| crystal | symmetry | system | theory | remark | result |
|---|---|---|---|---|---|
| Li3TaO4 | C2/c | - | ML-DFT (r2SCAN) | - | electronic permittivity by r2SCAN 3.54 |
| amorphous Ta–Ti–Zr–Ge–O (20.6 at.% Ta, 4.2 at.% Ti, 2.7 at.% Zr, 2.4 at.% Ge and 70.1 at.% O) | - | - | ML-r2SCAN+rVV10 | a learned potential made the glass | density 6.73 g/cm³ |
| Sb2InPN4 | Pmn21 | - | ML-DFT (r2SCAN) | - | electronic permittivity 8.1 |
| VFe4OsC | Pmn21 | (120) surface | ML-RPBE | - | adsorption energy of O by RPBE -1.27 eV |
| KCu2As | I41/amd | - | ML-r2SCAN+rVV10 | - | shear modulus 14.2 GPa |
| La3Zn8Al3 | Immm | - | ML-DFT (r2SCAN) | - | bulk modulus 71 GPa |
| Ba2Os2Cu4P5 | I4/mmm | (001) surface plane | ML-DFT-PBEsol | - | surface energy 0.73 J/m2 |
| TaCoNiB2 | Imm2 | - | ML-DFT (r2SCAN) | - | shear modulus 193 GPa |
| FrCuBiF6 | P1 | - | ML-r2SCAN+U | - | estimated band gap 2.76 eV |
| 1L α-In2Se3 (tetrahedral indium down) supported on indium(101) | - | - | ML-r2SCAN+rVV10 with HSE06 band edges | this method failed a lab check | electron barrier 0.15 eV |
| Fm-3m LaSb(100) on R3m MoS2(0001) | - | - | ML-r2SCAN+rVV10 | this method failed a lab check | work of separation 0.45 J/m² |
| niobium nitride (10-11) (P-6m2) deposited on aluminum(100) (Fm-3m) | - | - | ML-r2SCAN+rVV10 | this method failed a lab check | work of separation 3.24 J/m² |
| Gd2Ni7 | R-3m | (0001) surface plane | ML-DFT (r2SCAN) | - | adsorption energy of NH3 by r2SCAN -0.94 eV |
| gallium arsenide (001)–PdSn interface | - | - | ML-r2SCAN with HSE06 band edges | this method failed a lab check | electron barrier 0.71 eV |
| zirconium trialuminide (001) (I4/mmm) on a Ba5Ta4O15(0001) (P-3m1) substrate | - | - | ML-r2SCAN+rVV10 with HSE06 band edges | this method failed a lab check | electron barrier 0.36 eV |
| Rb2PtS2(001) (Immm) deposited on BaHfN2(001) (P4/nmm) | - | - | ML-r2SCAN+rVV10 | this method failed a lab check | work of separation 0.57 J/m² |
| ScNb3O9 | P21 | - | ML-r2SCAN+rVV10 | - | shear modulus 61 GPa |
| lead(001)/orthorhombic perovskite-type strontium hafnate (001) interface | - | - | ML-r2SCAN+rVV10 with HSE06 band edges | - | electron barrier 2.09 eV |
| Mo3Be4C5 | R-3m | - | ML-DFT (r2SCAN) | - | resistivity at 300 K 26.9 μΩ cm |
| c-BN(110)–nickel monoaluminide interface | - | - | ML-DFT (r2SCAN) | - | interface energy 3.83 J/m² |
| NH4FeSO4 | Pna21 | - | ML-DFT (r2SCAN) | - | electron effective mass 21.5 m_e |
| Ca4MgZr2Al2InN9 | P21 | - | ML-hybrid DFT (HSE06) | - | estimated band gap 3.37 eV |
| HgMnAs4O12 | P-31m | neutral V_O, oxygen-rich environment | ML-r2SCAN+U | - | formation energy 3.35 eV |
| Mg2Rh2Ni | Immm | - | ML-DFT (r2SCAN) | - | resistivity at 300 K 11.3 μΩ cm |